Output of a DFT surrogate (not calculations):

V2Mn2Ga (I4mm) by ML-r²SCAN → plasmonic quality factor −ε1/ε2 at 633 nm 0.00
Y5AlAu4 (P4/mmm) by ML-r²SCAN → plasmonic quality factor −ε1/ε2 at 633 nm 0.28